Surrogate-model predictions

According to ML-predicted HSE06, the Cd_Hf-In_Hf complex in monoclinic HfO2 (P21/c) (remark: shallow levels aren't counted) has a +1/0 ionization level above the VBM of 0.29 eV. According to estimated HSE06, the K_Al-F_i complex in α-Al2O3 (remark: shallow levels aren't counted) has a ε(-2/-3) above the valence band maximum of 3.09 eV. At the estimated HSE06 level, F on the N sublattice with Be at an interstitial site as its nearest neighbour in zinc-blende BN (remark: shallow levels aren't counted) shows a E(-1/-2) − E_VBM of 5.56 eV. At the surrogate HSE06 level, substitutional Ti on the Hf site and W substituting for Hf on neighbouring sites in Hf0.5Zr0.5O2 in hafnia's polar orthorhombic form, with Hf and Zr in alternate (001) planes (remark: shallow levels aren't counted) shows a 0/-1 charge-state transition energy above the VBM of 3.75 eV. According to surrogate HSE06, Sc on the Si site next to a Mn interstitial in 4H-SiC (remark: shallow levels aren't counted) has a transition level for +1/0 relative to the VBM of 1.65 eV. At the ML-predicted HSE06 level, a single F atom replacing Si as a nearest neighbour of Au occupying one Si site in silicon (remark: shallow levels aren't counted) shows a thermodynamic 0/-1 level above the valence band of 0.9 eV. According to estimated HSE06, Si on the N sublattice next to the Mg-on-Ga substitution in hexagonal GaN (remark: shallow levels aren't counted) has a transition level above valence band (-1/-2) of 2.41 eV. At the ML-HSE06 level, the Mg-on-C substitution with Pd occupying one C site as its nearest neighbour in C (Fd-3m) (remark: shallow levels aren't counted) shows a ε(+1/0) referenced to the valence band edge of 1.08 eV. At the surrogate HSE06 level, a vacant Zr site in the first coordination shell of the C interstitial in baddeleyite (ZrO2) (remark: shallow levels aren't counted) shows a -2/-3 level relative to the VBM of 4.12 eV. At the estimated HSE06 level, substitutional Re on the Si site directly beside one P atom in place of a host Si atom in α-quartz SiO2 (remark: shallow levels aren't counted) shows a +3/+2 thermodynamic level (from VBM) of 0.78 eV. At the ML-estimated HSE06 level, the first-neighbour pair formed by one Ni atom in place of a host Mg atom and a single C atom replacing Mg in MgO (Fm-3m) (remark: shallow levels aren't counted) shows a ε(-2/-3) referenced to the valence band edge of 5.92 eV. At the surrogate HSE06 level, Sn in place of one Si atom next to Sn replacing a Si atom in β-Si3N4 (remark: shallow levels aren't counted) shows a thermodynamic charge transition level (-2/-4) from the valence band of 4.98 eV. At the ML-estimated HSE06 level, Ge on the Zr site paired with interstitial Fe in zircon, ZrSiO4 (remark: shallow levels aren't counted) shows a -1/-2 level relative to the VBM of 5.29 eV. According to ML-predicted HSE06, the Zn vacancy directly beside one Na atom in place of a host Zn atom in zinc-blende ZnSe (remark: shallow levels aren't counted) has a thermodynamic charge transition level (0/-1) from the valence band of 0.32 eV. At the estimated HSE06 level, the S_As substitutional defect and Hf on the Ga sublattice side by side in zinc-blende GaAs (remark: shallow levels aren't counted) shows a +2/0 level relative to the VBM of 1.04 eV. At the surrogate HSE06 level, the N_O substitutional defect and a single Li interstitial on neighbouring sites in wurtzite BeO (P63mc) (remark: shallow levels aren't counted) shows a +1/0 level, VBM-referenced of 1.7 eV.